## TaNb5C6 (01-13) surface [P-3m1]
ML-r2SCAN meta-GGA results
surface energy: 1.94 J/m2

## Zn2GaSn2As4P [Cmc2_1]
ML-r2SCAN meta-GGA results
static dielectric constant: 14.9

## Ge2Pd9Au [P4/mmm]
ML-r2SCAN meta-GGA results
plasma frequency: 3.57 eV

## UInNi3 [P3]
ML-r2SCAN meta-GGA results
formation energy: -0.23 eV/atom

## BAs (110)/CoSi interface
ML-r2SCAN meta-GGA results
interface energy: 2.03 J/m²

## MoCo5 [I-43m]
ML-r2SCAN meta-GGA results
estimated band gap: 0.00 eV

## Cs4CoPdPb9 [Pmmn], neutral Co vacancy, Co-rich
ML-r2SCAN meta-GGA results
formation energy: 0.08 eV

## Ga9Co6Bi4Ir2 [P4/mmm]
ML-r2SCAN meta-GGA results
resistivity at 300 K: 32.3 μΩ cm

## ZnB3N3Te [P-3]
ML-r2SCAN meta-GGA results
bulk modulus: 68 GPa

## Al0.75Ga0.25As0.25Sb0.75/GaAs heterostructure, strained to InP (110)
ML-HSE06 + SOC results
remark: this method failed a lab check
hole barrier from the first layer into the second: 0.25 eV

## Cr6Si6Ag3Mo2C [Cm]
ML-r2SCAN meta-GGA results
plasma frequency: 1.60 eV

## Pt (100)/monolayer arsenene junction
ML-r2SCAN+rVV10 results
unrelaxed work of separation: 2.29 J/m²